Estimates, from a fitted model

compound | ML-estimated θ_D [K]
Mg₃Bi₁.₉₈Te₀.₀₂: 172
Pr0.1Nd0.9: 156
ErSbPd: 268
Ta1.17Bi0.83Pd: 168
Ta₂Pt (P4/nmm): 284
In₂Sb₃Pd: 203
BaTi₂As₂: 310
NbPbSe₂: 162